# Predictions of a model fitted to DFT (not calculations)

ML-r2SCAN+rVV10 run on Na (110) on top of SrVO3 (110) (remark: this method failed a lab check) finished: work of separation W_sep = 1.00 J m⁻²
ML-r2SCAN+rVV10 run on AgMg (110) on top of Nb2O5 (110) (remark: this method failed a lab check) finished: work of separation W_sep = 1.29 J m⁻²
ML-r2SCAN+rVV10 run on Pt(001) on BeAl2O4(101) (olivine structure) (remark: this method failed a lab check) finished: work of separation W_sep = 1.48 J m⁻²
ML-r2SCAN+rVV10 run on Ru (0001) on top of Al-terminated AlB2 (0001) (remark: this method failed a lab check) finished: work of separation W_sep = 4.41 J m⁻²
ML-r2SCAN+rVV10 run on Bi(0001) on Sc2O3(110) (bixbyite structure) (remark: this method failed a lab check) finished: work of separation W_sep = 0.42 J m⁻²
ML-r2SCAN+rVV10 run on V (110) on top of C54-structured TiSi2 (111) (remark: this method failed a lab check) finished: work of separation W_sep = 4.35 J m⁻²
ML-r2SCAN+rVV10 run on Pd (001) on top of CoSi (110) (remark: this method failed a lab check) finished: work of separation W_sep = 3.97 J m⁻²
ML-r2SCAN+rVV10 run on Nb(110) on GeO2(110) (rutile structure) (remark: this method failed a lab check) finished: work of separation W_sep = 2.71 J m⁻²
ML-r2SCAN+rVV10 run on Cd(0001) on LaAlO3(11−20) (rhombohedral perovskite structure) (remark: this method failed a lab check) finished: work of separation W_sep = 0.63 J m⁻²
ML-r2SCAN+rVV10 run on Sn (100) on top of Zr-terminated ZrB2 (0001) (remark: this method failed a lab check) finished: work of separation W_sep = 3.28 J m⁻²
ML-r2SCAN+rVV10 run on Re(0001) on HfGeO4(112) (scheelite structure) (remark: this method failed a lab check) finished: work of separation W_sep = 2.17 J m⁻²
ML-r2SCAN+rVV10 run on W (110) on top of Ni2B (101) (remark: this method failed a lab check) finished: work of separation W_sep = 5.22 J m⁻²
ML-r2SCAN+rVV10 run on Ag (111) on top of VC (110) (remark: this method failed a lab check) finished: work of separation W_sep = 2.44 J m⁻²
ML-r2SCAN+rVV10 run on Cr (110) on top of LiF (110) (remark: this method failed a lab check) finished: work of separation W_sep = 0.75 J m⁻²
ML-r2SCAN+rVV10 run on Al3Sc(111) on ZrO2(100) (polar orthorhombic hafnia structure) (remark: this method failed a lab check) finished: work of separation W_sep = 1.48 J m⁻²
ML-r2SCAN+rVV10 run on Sc (0001) on top of Mo2C (111) (remark: this method failed a lab check) finished: work of separation W_sep = 3.92 J m⁻²